formula	space group	case	theory	remark	result
SnTe(100) (Fm-3m) contacted by ErSb(100) (Fm-3m), coincidence cell 4	-	-	ML-r2SCAN+rVV10 with HSE06 band edges	this method failed a lab check; 4f levels left out	Schottky barrier height for electrons 0.35 eV
Cr3C2(100) (Pnma) on a SnSb2Te4(0001) (R-3m) substrate, coincidence cell 2	-	-	ML-r2SCAN+rVV10	this method failed a lab check	W_sep 1.90 J/m^2
WSi2N4 monolayer on a Pt(111) electrode	-	-	ML-r2SCAN+rVV10 with HSE06 band edges	this method failed a lab check	Schottky barrier height for electrons 1.98 eV
tetragonal Sr3LaScN4	P4mm, tetragonal	Vac_N center	ML-hybrid DFT (HSE06)	further charges may be stable	(+/0) CTL above the VBM 1.68 eV
tetragonal Pd6GaGe	I-42m, tetragonal	(102) slab	ML-BEEF-vdW, on RPBE's structures	-	ΔE_ads of O* (DFT, BEEF-vdW) 1.04 eV
amorphous Ti0.68Hf0.24La0.08O1.55N0.273	-	-	ML-r2SCAN+rVV10	a learned potential made the glass	mass density 5.72 g/cm³
arsenene monolayer on an AuAl2(111) electrode	-	-	ML-r2SCAN+rVV10 with HSE06 band edges	this method failed a lab check	Schottky barrier height for electrons 0.64 eV
crystalline Co3ZrN4/amorphous ZrO2	-	-	ML-DFT (r2SCAN)	a learned potential made the glass; this method failed a lab check	gate electrode EWF 3.97 eV
tetragonal Ga3Fe3SbAs2	I4/mmm, tetragonal	As and Sb on each other's sites, charge: 0	ML-r2SCAN+rVV10	-	total energy change on exchanging the positions of two nearby atoms 0.01 eV
Al3Co on amorphous ZrO2	-	-	ML-DFT (r2SCAN)	a learned potential made the glass; this method failed a lab check	gate electrode EWF 3.65 eV
triclinic LaSb2S2O2F	P1, triclinic	-	ML-DFT (r2SCAN)	-	effective mass (holes) 0.94 mₑ
tetragonal ScCaCo2	I4/mmm, tetragonal	(101) slab	ML-DFT (r2SCAN)	-	work function Φ 2.77 eV
Tb2O2Te(102) (I4/mmm) contacted by NbIr(110) (P4/mmm)	-	-	ML-r2SCAN+rVV10 with HSE06 band edges	this method failed a lab check; 4f levels left out	Schottky barrier height for electrons 0.50 eV
rhombohedral Li3YSe3	R-3, rhombohedral	(11-23) slab	ML-DFT (r2SCAN)	-	ionization energy 5.34 eV
α-In2Se3 monolayer (tetrahedral In down) on a Ca2N electrode	-	-	ML-r2SCAN+rVV10 with HSE06 band edges	this method failed a lab check	Schottky barrier height for electrons 0.28 eV
monoclinic Bi4Po3Se3	Cm, monoclinic	(001) slab	an ML model of the study of adsorption in HSE06 (starting from r2SCAN+rVV10's structures)	-	ΔE_O* (HSE06) 1.91 eV
AlInAs2(100) (P-4m2) [zincblende (110)] contacted by RuB2(100) (Pmmn)	-	-	ML-r2SCAN+rVV10 with HSE06 band edges	this method failed a lab check	Schottky barrier height for electrons 0.40 eV
ZrTe3(001) (P2_1/m) on a SrTe(100) (Fm-3m) substrate	-	-	ML-r2SCAN+rVV10	this method failed a lab check	W_sep 0.34 J/m^2
Cs3KF4	Cmmm	-	ML-DFT (r2SCAN)	-	electron band mass 0.46 mₑ
tetragonal KTlCu2Pt3	I4mm, tetragonal	-	ML-DFT (r2SCAN)	-	ħω_p 3.64 eV
amorphous Ge46S26Se28	-	-	ML-r2SCAN+rVV10	a learned potential made the glass	modulus of elasticity 28.9 GPa
tetragonal BaPbCl2F2	P4mm, tetragonal	-	ML-r2SCAN+rVV10	-	estimated band gap 4.46 eV
CrB-structured VB(111)–Rh(001) interface	-	-	ML-r2SCAN+rVV10	this method failed a lab check	W_sep 5.50 J/m^2
Ca3SnO(110) (Pm-3m) on a Li2S(111) (Fm-3m) substrate	-	-	ML-r2SCAN+rVV10	this method failed a lab check	W_sep 0.61 J/m^2
In3AlSb4	I-42m	Al and In on each other's sites, charge: 0	ML-r2SCAN+rVV10	-	total energy change on exchanging the positions of two nearby atoms -0.01 eV
triclinic C18H20CoN4O6	P-1, triclinic	-	ML-r2SCAN+rVV10	-	G 8.1 GPa
cubic Ca6HfO8	Fm-3m, cubic	temperature: 300	ML-DFT (r2SCAN)	-	mean κ_lat at room temperature with no phonon–isotope scattering (r2SCAN phonon BTE) 7.8 W/mK
F-43m SiGe(110) on Pbcn AlTaO4(010), fit 2	-	-	ML-r2SCAN+rVV10 with HSE06 band edges	-	valence band discontinuity ΔEv (positive if higher in SiGe) 4.09 eV
monoclinic Mg7Zn3GaIr2	Pm, monoclinic	(102) slab	ML-DFT (r2SCAN)	-	surface energy γ 1.03 J/m^2
trigonal Ta10Ge6B	P-31m, trigonal	Ta and B on each other's sites, charge: 0	ML-DFT (r2SCAN)	-	total energy change on exchanging the positions of two nearby atoms 3.96 eV
tetragonal CdZnSi2As4	I-4, tetragonal	Zn_As center	ML-hybrid DFT (HSE06)	further charges may be stable	acceptor ionization energy (0/−) 0.93 eV
monoclinic Sn2Te26IrPt10	C2/m, monoclinic	-	ML-r2SCAN+rVV10	-	estimated band gap 0.00 eV